Wherever a method is named below, the value is a machine-learned estimate of what it would give, not a calculation or measurement. Some random noise has been added.

ML-estimated HSE06 hybrid DFT predicts the E_bind (neutral defects, positive if bound) for the Fe-N pair (Fe_i–N_i) in zinc-blende Si0.5Ge0.5 (modeled as an ordered alloy) to be about 1.7 eV.
System: Cd(0001) in contact with B-terminated NbB2(0001) across an interface containing sulfur at 1/4 monolayer coverage (remark: this method has passed no lab check, and failed one on pairs that react); functional: ML-estimated r2SCAN+rVV10; relaxed interfacial work of separation: 1.3 J/m².
With ML-estimated HSE06 hybrid DFT, the Eb for neutral pair from neutral constituents (positive if bound) for interstitial Hf next to interstitial Pt in zinc-blende SiGe (F-43m, an ordered alloy) is about 1.21 eV.
For a system consisting of a pair made of a substitutional nickel impurity at the boron site and a substitutional tungsten impurity at the boron site (Ni_B–W_B) in cubic boron arsenide (F-43m, cubic), the ML-estimated HSE06 hybrid DFT Eb (positive if bound) for neutral pair from neutral constituents is 1.1 eV.
For a single antimony atom replacing Si where NbB meets Si(001) (remark: an idealized interface), the ML-estimated r2SCAN meta-GGA interface segregation energy is about -0.40 eV.
Modelling interstitial Mn next to interstitial Nb in alpha-quartz GeO2 (P3121) with ML-estimated HSE06 hybrid DFT, one finds that the Eb (neutral defects, isolated defects minus complex) is about 1.50 eV.
We report the ML-estimated HSE06 hybrid DFT pairing energy for neutral pair from neutral constituents (energy released on pairing) for the Pd–Te complex (Pd$_\text{i}$–Te$_\text{P}$) in InP as about 0.35 eV.
With the ML-estimated r2SCAN meta-GGA functional, the relaxed work of separation for Sb(0001)/W2C(111) with 1.2e15 boron atoms per square centimetre between film and substrate (remark: not checked against measurements) works out to about 0.20 J/m².
At the ML-estimated HSE06 hybrid DFT level, the association energy (neutral defects, positive means attraction) for a defect pair of substitutional Li and an interstitial O atom in Ge is 1.64 eV.
Method: ML-estimated HSE06 hybrid DFT; property: association energy for neutral defects (positive means attraction); structure: substitutional Co complexed with substitutional Ga (Co_Ge–Ga_Ge) in Ge; value: about 0.3 eV.
For C on Te's site next to Sr on Cd's site in zinc-blende CdTe (F-43m), we find the ML-estimated HSE06 hybrid DFT binding energy (neutral defects, positive means attraction) to be 0.5 eV.
We report the ML-estimated r2SCAN+rVV10 relaxed adhesion energy (work per area to split the interface, minimized over which surface keeps the impurity) for Ta-terminated Ta2B(001) coated with Nb(110), with fluorine at a dose of 9.0e14 cm^-2 at the boundary (remark: this method has passed no lab check, and failed one on pairs that react) as about 1.68 J/m².
The entry for the Pd_In–Alᵢ center in zinc-blende InP (F4̄3m) records the ML-estimated HSE06 hybrid DFT complex binding energy (neutral defects, positive if bound) as about 2.6 eV.
Estimated pairing energy (neutral pair from neutral constituents, energy cost of separating the pair) for the P_Si–Co_Si complex in Si-I (ML-estimated HSE06 hybrid DFT): 2.0 eV.
For the Cu(111)/Y2O3(110) interface with hydrogen at 0.64 monolayer coverage (remark: this method failed a lab check: a work of adhesion's change between two substrates), the ML-estimated r2SCAN+rVV10 relaxed separation energy per unit area is about 1.3 J/m².
Density functional theory with ML-estimated r2SCAN meta-GGA puts the segregation energy per dopant atom for amorphous Y2Zr2O7 on Si3Ge(001) with one hafnium atom in an interstitial position at the interface (remark: an idealized interface; a learned potential made the glass) at -2.3 eV.
The ML-estimated r2SCAN+rVV10 data give the relaxed interfacial work of separation for Ca(111) deposited over boron at a dose of 8.1e14 cm^-2 on B-terminated W2B(001) (remark: this method has passed no lab check, and failed one on pairs that react) as about 3.17 J/m².
With the ML-estimated r2SCAN+rVV10 functional, the relaxed separation work for an overlayer of TiN(001) on Ta2C(01-11) with a sheet density of 2.9e14 sulfur atoms per cm² at the buried interface (remark: this method has passed no lab check, and failed one on pairs that react) works out to about 0.6 J/m².
